crystal & space group & functional & resistivity at 300 K [μΩ cm] \\
\hline
TiNbB$_{4}$ & No. 191 & ML-r2SCAN & 7.2 \\
Ti$_{3}$Co$_{2}$Zn & No. 123 & ML-r2SCAN & 39.1 \\
Ac4GeSe3 & P4/m & ML-PBEsol & 24.7 \\
MgPdGa & No. 62 & ML-r2SCAN & 13.6 \\
ErTa$_{2}$B$_{2}$ & No. 139 & ML-r2SCAN & 21.8 \\
Sc$_{5}$Se$_{2}$ & No. 15 & ML-r2SCAN & 256 \\
Sc$_{2}$Nb$_{3}$Ga$_{15}$B$_{10}$ & No. 107 & ML-PBEsol & 34.0 \\
Ba3SrAu4 & Im-3m & ML-r2SCAN & 32.6 \\